ML-r2SCAN+rVV10 with HSE06 band edges predicts that the rhombohedral LiRhO2(0001)/monoclinic Nb2O5(100) heterojunction has a barrier height for holes going from LiRhO2 to Nb2O5 of 2.92 eV.

ML-r2SCAN+rVV10 with HSE06 band edges gives the orthorhombic ThS2(100)/cubic ScNiSb(110) heterojunction a barrier height for holes going from ThS2 to ScNiSb of -1.56 eV.

ML-r2SCAN+rVV10 with HSE06 band edges predicts that the monoclinic Nb2O5(100)/trigonal SiSe2(10-10) heterojunction has a barrier height for holes going from Nb2O5 to SiSe2 of -2.42 eV.

ML-r2SCAN+rVV10 with HSE06 band edges gives Pnma MgB4(100) on Fm-3m CaSe(100) a barrier height for holes going from MgB4 to CaSe of 2.34 eV.

ML-r2SCAN+rVV10 with HSE06 band edges gives the hexagonal AgCoO2(10-10)/monoclinic As2Te3(100) heterojunction a barrier height for holes going from AgCoO2 to As2Te3 of -1.25 eV.

ML-r2SCAN+rVV10 with HSE06 band edges gives Pm-3m SrTiO3(100) on Pm-3m BaSnO3(100), fit 2 a barrier height for holes going from SrTiO3 to BaSnO3 of 0.42 eV.

ML-r2SCAN+rVV10 with HSE06 band edges predicts that the cubic ZrO2(110)/cubic SrZrO3(110) heterojunction, fit 2 has a barrier height for holes going from ZrO2 to SrZrO3 of -0.06 eV.

ML-r2SCAN+rVV10 with HSE06 band edges predicts that the trigonal MgO2H2(0001)/cubic ZnTe(110) heterojunction has a barrier height for holes going from MgO2H2 to ZnTe of -0.04 eV.

ML-r2SCAN+rVV10 with HSE06 band edges predicts that the cubic NaCl(100)/tetragonal Ba4As2O(001) heterojunction has a barrier height for holes going from NaCl to Ba4As2O of -4.03 eV.

ML-r2SCAN+rVV10 with HSE06 band edges gives the cubic LiZnP(110)/orthorhombic BaTiO3(100) heterojunction a barrier height for holes going from LiZnP to BaTiO3 of 3.12 eV.

ML-r2SCAN+rVV10 with HSE06 band edges predicts that the orthorhombic Ta3N5(110)/monoclinic Ga2O3(100) heterojunction has a barrier height for holes going from Ta3N5 to Ga2O3 of 2.15 eV.

ML-r2SCAN+rVV10 with HSE06 band edges gives P2/c InTaO4(11-1) on F-43m BN(110) a barrier height for holes going from InTaO4 to BN of -1.61 eV.

ML-r2SCAN+rVV10 with HSE06 band edges gives the tetragonal Bi2MgO6(101)/monoclinic PbTi3O7(001) heterojunction a barrier height for holes going from Bi2MgO6 to PbTi3O7 of -1.02 eV.

ML-r2SCAN+rVV10 with HSE06 band edges predicts that the cubic ZrO2(110)/orthorhombic Bi2GeO5(110) heterojunction has a barrier height for holes going from ZrO2 to Bi2GeO5 of -0.27 eV.

ML-r2SCAN+rVV10 with HSE06 band edges gives the rhombohedral KErTe2(0001)/tetragonal ZnP2(001) heterojunction (remark: 4f levels left out) a barrier height for holes going from KErTe2 to ZnP2 of 1.58 eV.

ML-r2SCAN+rVV10 with HSE06 band edges predicts that the orthorhombic NdBO3(101)/cubic Si(111) heterojunction, fit 4 (remark: 4f levels left out) has a barrier height for holes going from NdBO3 to Si of -3.22 eV.

ML-r2SCAN+rVV10 with HSE06 band edges gives the cubic GaAs(110)/cubic BaF2(110) heterojunction, fit 2 a barrier height for holes going from GaAs to BaF2 of 5.50 eV.

ML-r2SCAN+rVV10 with HSE06 band edges predicts that the orthorhombic DyCl3(010)/cubic BaO(100) heterojunction (remark: 4f levels left out) has a barrier height for holes going from DyCl3 to BaO of -3.37 eV.

ML-r2SCAN+rVV10 with HSE06 band edges gives the cubic Cu3VSe4(110)/cubic SrF2(111) heterojunction a barrier height for holes going from Cu3VSe4 to SrF2 of 5.00 eV.

ML-r2SCAN+rVV10 with HSE06 band edges gives the monoclinic LaNbO4(010)/trigonal Si3N4(10-10) heterojunction a barrier height for holes going from LaNbO4 to Si3N4 of -2.40 eV.

ML-r2SCAN+rVV10 with HSE06 band edges gives the tetragonal Zr3GeO8(101)/trigonal La2O2S(01-11) heterojunction a barrier height for holes going from Zr3GeO8 to La2O2S of -1.29 eV.

ML-r2SCAN+rVV10 with HSE06 band edges gives P4/nmm PrOI(001) on F-43m AlP(110) (remark: 4f levels left out) a barrier height for holes going from PrOI to AlP of -0.69 eV.

ML-r2SCAN+rVV10 with HSE06 band edges predicts that the cubic SiGe(110)/tetragonal BaSrTi2O6(110) [perovskite (100)] heterojunction, fit 2 has a barrier height for holes going from SiGe to BaSrTi2O6 of 2.98 eV.

ML-r2SCAN+rVV10 with HSE06 band edges gives the orthorhombic MoO3(100)/rhombohedral Cr2O3(0001) heterojunction a barrier height for holes going from MoO3 to Cr2O3 of -1.37 eV.